Estimated by a model fitted to DFT

| Crystal | Symmetry | Case | Functional | Remark | Result |
|---|---|---|---|---|---|
| Hf0.5Zr0.5O2 in hafnia's polar orthorhombic form, with Hf and Zr in alternate (001) planes | - | one N atom in an interstitial position directly beside the Al_Zr substitutional defect | ML-predicted HSE06 | shallow levels aren't counted | position of the 0/-1 level above the VBM 2.96 eV |
| polar orthorhombic HfO2 | Pca21 | W_Hf-Y_Hf pair | ML-estimated HSE06 | shallow levels aren't counted | ε(+1/0) − E_V 3.18 eV |
| β-Ga2O3 | - | one H atom in an interstitial position paired with the Mo_Ga substitutional defect at nearest-neighbour distance | ML-estimated HSE06 | shallow levels aren't counted | (+4/+3) level measured from the valence band maximum 1.08 eV |
| m-ZrO2 | - | Sr replacing a Zr atom beside Sn substituting for Zr | ML-estimated HSE06 | shallow levels aren't counted | +1/0 level, VBM-referenced 0.41 eV |
| α-quartz SiO2 | - | nearest-neighbor pair of Sc replacing a Si atom and Be in place of one Si atom | ML-predicted HSE06 | shallow levels aren't counted | -1/-2 level relative to the VBM 3.44 eV |
| wurtzite AlN | - | substitutional Ba on the Al sublattice paired with W in place of one Al atom | surrogate HSE06 | shallow levels aren't counted | ε(+2/+1) above the valence band maximum 2.18 eV |
| wurtzite GaN | P63mc | Si occupying one Ga site and As at a site normally held by Ga on neighbouring sites | surrogate HSE06 | shallow levels aren't counted | +3/+1 level, VBM-referenced 1.91 eV |
| α-Al2O3 | - | complex of a single Ta atom replacing Al and the Al vacancy at nearest-neighbour separation | estimated HSE06 | shallow levels aren't counted | +2/+1 level, VBM-referenced 0.63 eV |
| 4H-SiC | P63mc | F on the C site next to a Mg atom occupying a Si site | surrogate HSE06 | shallow levels aren't counted | transition level above valence band (0/-1) 1.88 eV |
| hafnon, HfSiO4 | - | In on Hf's site next to P on Si's site | estimated HSE06 | shallow levels aren't counted | +1/0 ionization level above the VBM 0.1 eV |
| bixbyite In2O3 | Ia-3 | Be on In's site next to Mo on In's site | surrogate HSE06 | shallow levels aren't counted | transition level for +2/+1 relative to the VBM 2.06 eV |
| zinc-blende BAs | - | W at a site normally held by B in the first coordination shell of the Cl-on-As substitution | estimated HSE06 | shallow levels aren't counted | thermodynamic charge transition level (+2/+1) from the valence band 0.56 eV |